Estimated by a model fitted to DFT

When a complex of As on the Sn site and a Cu interstitial in rutile SnO2 is calculated with ML-predicted HSE06, the binding energy with pair and constituents neutral is 1.43 eV.

When Hf at a site normally held by Si in the first coordination shell of the N_i defect in α-quartz SiO2 is calculated with estimated HSE06, the binding energy (attraction positive) for Hf_Si(0) + N_i(-1) → Hf_Si–N_i(-1) is 0.61 eV.